Formula, Space group, System, Functional, Remark, Transition level ε(+1/0) measured from the VBM [eV]
wolframite NbInO₄, -, Hg(O) defect, ML-r2SCAN with HSE06 band edges, further charges may be stable, 3.35
PbCrO4, P21/c, interstitial Pb, ML-r2SCAN with HSE06 band edges, further charges may be stable, 2.42
Zn2GaVN4, I-4, N on Zn's site, ML-r2SCAN with HSE06 band edges, further charges may be stable, 1.52
YF₃, "Pnma, no. 62", S(F) defect, ML-r2SCAN with HSE06 band edges, further charges may be stable, 3.62